ML-r²SCAN+rVV10 with HSE06 band edges gives the Rh (110)/PtTe2 monolayer contact (remark: this method failed a lab check) a Schottky barrier height for electrons of 1.03 eV.

ML-r²SCAN+rVV10 with HSE06 band edges gives the NdRhO3 (100)/MgGeN2 (100) heterointerface, coincidence cell 2 (remark: 4f levels left out) a band offset VBM(NdRhO3) − VBM(MgGeN2) of 0.25 eV.

ML-r2SCAN gives TaV4Mo2IrRh8 in Cmmm an unscreened plasma frequency of 4.52 eV.

ML-r2SCAN predicts that the neutral Ge vacancy (VGe) in ScGeBi in Cmcm (Ge-rich growth conditions) has a formation enthalpy of 1.02 eV.

ML-r²SCAN+rVV10 with HSE06 band edges gives the Pt (001)/litharge-type SnO (001) interface a Schottky barrier height for electrons of 0.04 eV.

ML-r²SCAN+rVV10 gives amorphous La62Zr23Pd15 oxynitride with 5% N (remark: a learned potential made the glass) a modulus of elasticity of 88 GPa.

ML-r2SCAN gives Ta2AuSe4 in Fd-3m a bulk modulus of 92 GPa.

ML-r²SCAN with HSE06 band edges gives Al on Mg's site in Mg2SbN3 in Cmc21 (remark: further charges may be stable) a (+/0) thermodynamic transition level above the valence band edge of 2.64 eV.